Estimated by a model fitted to DFT

We ran surrogate r2SCAN+rVV10 on the cementite-type Cr3C(001)/orthorhombic NiGe(001) interface and found that its work of separation is 4.6 J/m2. When the cubic TlBr(100)/tetragonal TmOI(001) interface is calculated with surrogate r2SCAN+rVV10, the work of separation is 0.23 J/m2. We ran surrogate r2SCAN+rVV10 on the trigonal MgO2H2(0001)/cubic K2Pt(111) interface and found that its work of separation is 0.62 J/m2. When Fd-3m MgAl2O4(100) on Cmc21 Rb2Se3(010) is calculated with surrogate r2SCAN+rVV10, the work of separation is 0.71 J/m2. When the CuAu(101)–MgCO3(10−14) interface is calculated with surrogate r2SCAN+rVV10 (remark: this method failed a lab check: a work of adhesion's change between two substrates), the work of separation is 0.57 J/m2. We ran surrogate r2SCAN+rVV10 on Im-3m Fe(100) on P4132 Nb3Al2C(100) and found that its work of separation is 3.72 J/m2. When the Ca(111)–ZnAl2O4(001) interface is calculated with surrogate r2SCAN+rVV10 (remark: this method failed a lab check: a work of adhesion's change between two substrates), the work of separation is 1.62 J/m2. When the Pb(111)–N-terminated Ta2N(11−21) interface is calculated with surrogate r2SCAN+rVV10 (remark: this method has passed no lab check, and failed one on pairs that react), the work of separation is 0.93 J/m2. We ran surrogate r2SCAN+rVV10 on the C40 TaGe2(0001)/trigonal MgBr2(0001) interface (remark: this method failed a lab check: work of separation) and found that its work of separation is 0.36 J/m2. When R-3m MoB2(10-14) on P63/mmc WB2(10-12) is calculated with surrogate r2SCAN+rVV10, the work of separation is 4.56 J/m2. When the monoclinic NdS2(100)/mullite-type Bi2Al4O9(001) interface is calculated with surrogate r2SCAN+rVV10, the work of separation is 0.61 J/m2. We ran surrogate r2SCAN+rVV10 on Pm-3m MgAu(110) on Pm-3m YAg(111) and found that its work of separation is 2.09 J/m2. We ran surrogate r2SCAN+rVV10 on the Pt(111)–Mo2B(101) interface (remark: this method has passed no lab check, and failed one on pairs that react) and found that its work of separation is 4.94 J/m2. We ran surrogate r2SCAN+rVV10 on the hexagonal MnTe(0001)/tetragonal Ga2Te5(100) interface and found that its work of separation is 0.52 J/m2. We ran surrogate r2SCAN+rVV10 on the tetragonal Nb5Se4(100)/tetragonal Mo3B2(110) interface and found that its work of separation is 1.8 J/m2. When the L12 NbIr3(100)/cubic GaAs(110) interface is calculated with surrogate r2SCAN+rVV10 (remark: this method failed a lab check: work of separation), the work of separation is 3.09 J/m2. We ran surrogate r2SCAN+rVV10 on Fd-3m NdPt2(100) on P63/mmc Zr2InN(0001) and found that its work of separation is 3.73 J/m2. When the hexagonal Re(10-11)/trigonal PtSe2(0001) interface is calculated with surrogate r2SCAN+rVV10, the work of separation is 2.09 J/m2. We ran surrogate r2SCAN+rVV10 on the hexagonal YGa2(11-20)/tetragonal Nb4N5(100) interface and found that its work of separation is 2.48 J/m2. We ran surrogate r2SCAN+rVV10 on Fd-3m Pd13Te3(100) on F-43m DyNiSb(100) (remark: this method failed a lab check: work of separation) and found that its work of separation is 2.85 J/m2. When the cubic Cu3Au(100)/cubic MgAg(100) interface is calculated with surrogate r2SCAN+rVV10, the work of separation is 2.47 J/m2. We ran surrogate r2SCAN+rVV10 on the γ′-Cu3Al(100)/cubic PbTe(111) interface (remark: this method failed a lab check: work of separation) and found that its work of separation is 0.77 J/m2. When I4/mmm Na2HgO2(110) on Pnma GeS(100) is calculated with surrogate r2SCAN+rVV10, the work of separation is 0.45 J/m2. When Pm-3m VRh3(110) on R-3m AgScO2(11-20) is calculated with surrogate r2SCAN+rVV10 (remark: this method failed a lab check: work of separation), the work of separation is 1.99 J/m2. When the trigonal SiTe2(0001)/rhombohedral YOF(0001) interface is calculated with surrogate r2SCAN+rVV10 (remark: this method failed a lab check: work of separation), the work of separation is 0.34 J/m2. We ran surrogate r2SCAN+rVV10 on P6222 NbGe2(0001) on P-3m1 Ni2In3(0001) and found that its work of separation is 2.01 J/m2. When the rhombohedral SrCN2(01-12)/trigonal BaMg2Sb2(10-11) interface is calculated with surrogate r2SCAN+rVV10, the work of separation is 0.66 J/m2. When the TiSi2(010) (Cmcm)/FeB-type ZrGe(010) interface is calculated with surrogate r2SCAN+rVV10, the work of separation is 3.04 J/m2. We ran surrogate r2SCAN+rVV10 on the cubic LaZn(111)/hexagonal SrIn2P2(0001) interface (remark: this method failed a lab check: work of separation) and found that its work of separation is 2.31 J/m2. We ran surrogate r2SCAN+rVV10 on the hexagonal ZnO(10-10)/β-Mg2V2O7(010) interface and found that its work of separation is 1.14 J/m2. We ran surrogate r2SCAN+rVV10 on the Ga(010)–Ta-terminated tungsten carbide-structured TaN(10−12) interface (remark: this method has passed no lab check, and failed one on pairs that react) and found that its work of separation is 3.39 J/m2. When the orthorhombic PtGe2(010)/rhombohedral MoB2(01-12) interface is calculated with surrogate r2SCAN+rVV10, the work of separation is 2.51 J/m2.